# Estimates from a network trained on simulations for possibly hypothetical materials

Calculations on interstitial Li in Ba2La2O5 (Cmce) with an ML model of the study of a defect (r²SCAN, against HSE06's band edges) (remark: further charges may be stable) yield a defect formation energy (DFE) with E_F at the center of the band gap, under defect-favoring growth conditions of -0.03 eV.
With ML-r²SCAN+rVV10 with HSE06 band edges, we obtain for Zr on Sc's site in Sc2GeSe4 (Fd-3m) (in the growth that favours it most) (remark: further charges may be stable) a ΔH_f (E_F = E_VBM + E_g/2) of 0.57 eV.
Calculations on a Se vacancy in ordered Mg0.5Hg0.25Zn0.25Se (I-42m) (at the chemical potential limit most favorable to the defect) with ML-r²SCAN+rVV10 with HSE06 band edges (remark: further charges may be stable) yield a ΔH_f (E_F = E_VBM + E_g/2) of 2.14 eV.
With ML-r²SCAN with HSE06 band edges, we obtain for Mg on the Ge site in MnMgGe (F-43m) (at the chemical potential limit most favorable to the defect) (remark: further charges may be stable) a ΔH_f (E_F = E_VBM + E_g/2) of 2.10 eV.
With ML-r²SCAN with HSE06 band edges, we obtain for an Y atom occupying a Ba lattice site in BaPdS (I4/mmm) (at the chemical potential limit most favorable to the defect) (remark: further charges may be stable) a ΔH_f (E_F = E_VBM + E_g/2) of 1.12 eV.
Calculations on interstitial Be in ZnBe2S3 (Cmc21) (in the growth that favours it most) with ML-r²SCAN+rVV10 with HSE06 band edges (remark: further charges may be stable) yield a ΔH_f (E_F = E_VBM + E_g/2) of 3.00 eV.
With ML-r²SCAN+rVV10 with HSE06 band edges, we obtain for a Ta atom occupying an As lattice site in ordered GaSb0.5As0.5 (P-4m2) (at the chemical potential limit most favorable to the defect) (remark: further charges may be stable) a ΔH_f (E_F = E_VBM + E_g/2) of 3.08 eV.
With an ML model of the study of a defect (r²SCAN, against HSE06's band edges), we obtain for interstitial O in α-Mg2C3 (remark: further charges may be stable) a defect formation energy (DFE) with E_F at the center of the band gap, under defect-favoring growth conditions of 3.88 eV.